Machine-learning estimates, not calculations

## Hf0.5Zr0.5O2 in hafnia's polar orthorhombic form, with Hf and Zr in alternate (001) planes, P on Zr's site next to Si on Hf's site
ML-estimated HSE06 results
remark: shallow levels aren't counted
transition level above valence band (-1/-3): 5.03 eV

## crystalline InGaZnO4, with Ga and Zn ordered in rows, silicon replacing an indium atom paired with interstitial fluorine
ML-predicted HSE06 results
remark: shallow levels aren't counted
thermodynamic +1/0 level above the valence band: 0.77 eV

## zircon-type ZrSiO4, substitutional Ba on the Zr sublattice paired with La replacing a Zr atom
surrogate HSE06 results
remark: shallow levels aren't counted
E(0/-1) − E_VBM: 0.69 eV

## monoclinic HfO2, nearest-neighbor pair of a Cr atom at an interstitial site and Na on the Hf site
estimated HSE06 results
remark: shallow levels aren't counted
transition level above valence band (+1/0): 1.63 eV

## low quartz (SiO2), Ga_O substitutional defect and substitutional Ga on the Si site on neighbouring sites
ML-predicted HSE06 results
remark: shallow levels aren't counted
ε(+3/+2) above the valence band maximum: 0.75 eV

## cubic Y2O3 in Ia-3, W_Y substitutional defect with interstitial Fe as its nearest neighbour
estimated HSE06 results
remark: shallow levels aren't counted
thermodynamic charge transition level (+3/+2) from the valence band: 2.65 eV

## antiferrodistortive SrTiO3, Cl_O-La_Ti complex
ML-estimated HSE06 results
remark: shallow levels aren't counted
ε(+2/+1) − E_V: 0.57 eV

## zircon-type HfSiO4, complex of magnesium in place of one silicon atom and nitrogen substituting for oxygen
surrogate HSE06 results
remark: shallow levels aren't counted
transition level above valence band (0/-1): 2.36 eV

## α-Al2O3 in R-3c, Sr_Al-Cr_i pair
ML-HSE06 results
remark: shallow levels aren't counted
transition level above valence band (0/-1): 5.72 eV

## monoclinic ZrO2, In on Zr's site next to Sr on Zr's site
estimated HSE06 results
remark: shallow levels aren't counted
-1/-3 level, VBM-referenced: 1.75 eV

## wurtzite ZnO, Cu at a Zn site paired with I at an O site
surrogate HSE06 results
remark: shallow levels aren't counted
+1/0 ionization level above the VBM: 2.07 eV

## wurtzite AlN, Li on the Al site paired with Mn in place of one Al atom
ML-predicted HSE06 results
remark: shallow levels aren't counted
energy of the +1/0 transition above the valence band top: 0.75 eV

## 2H-WSe2, B on W's site next to Lu on W's site
ML-predicted HSE06 results
remark: shallow levels aren't counted
thermodynamic -2/-3 level above the valence band: 1.22 eV

## zinc-blende silicon carbide, Ca-on-Si substitution adjacent to a vanadium-on-Si substitution
ML-predicted hybrid DFT (HSE06) results
remark: shallow levels aren't counted
ε(0/1-) − Ev: 0.86 eV

## hexagonal La2O3, C on O's site next to interstitial O
estimated HSE06 results
remark: shallow levels aren't counted
ε(+4/+2) − E_V: 2.69 eV

## cubic BN, Ti on B's site next to interstitial Fe
ML-estimated HSE06 results
remark: shallow levels aren't counted
+2/+1 thermodynamic level (from VBM): 2.37 eV

## beta-Ga2O3 in C2/m, single Ga interstitial and substitutional Ni on the Ga site on neighbouring sites
ML-predicted HSE06 results
remark: shallow levels aren't counted
transition level above valence band (+2/0): 4.07 eV

## germanium, Zr_Ge-H_i complex
ML-predicted HSE06 results
remark: shallow levels aren't counted
energy of the +1/-1 transition above the valence band top: 0.37 eV

## zinc-blende ZnTe, Mn_i defect with the P_Te substitutional defect as its nearest neighbour
ML-predicted HSE06 results
remark: shallow levels aren't counted
ε(0/-1) referenced to the valence band edge: 2 eV

## diamond cubic Si, complex of silver replacing a silicon atom and sulfur on the silicon site
ML-estimated HSE06 results
remark: shallow levels aren't counted
ε(+1/0) − E_V: 0.41 eV

## beta-Si3N4 in P63/m, Ag on the Si sublattice with C occupying one Si site as its nearest neighbour
surrogate HSE06 results
remark: shallow levels aren't counted
transition level for +1/0 relative to the VBM: 0.46 eV

## rock-salt MgO, Y on Mg's site next to interstitial K
ML-HSE06 results
remark: shallow levels aren't counted
transition level above valence band (+2/+1): 5.94 eV

## orthorhombic Si2N2O, As_N-Sb_Si pair
ML-HSE06 results
remark: shallow levels aren't counted
+2/+1 thermodynamic level (from VBM): 0.37 eV

## cubic GaAs, F on As's site next to Ga on As's site
estimated HSE06 results
remark: shallow levels aren't counted
E(0/-2) − E_VBM: 1.16 eV